# Values estimated by a neural network for real and hypothetical materials

Compound; Space group; Theory; Excess of the least direct gap over the band gap by DD-r2SCANH [eV]
Cu2ScSbO6; R3, no. 146; ML-DD-r2SCANH with spin-orbit coupling; 0.039